Rough figures, taken from calculations and perturbed at random

formula	symmetry	system	theory	E_b (Y_Hf⁻¹ + Zr_Hf⁰ -> (Y_Hf-Zr_Hf)⁻¹, energy cost of separating the pair) [eV]
monoclinic HfO2	P21/c	Y on Hf's site next to Zr on Hf's site	approximate DFT-HSE06	0.36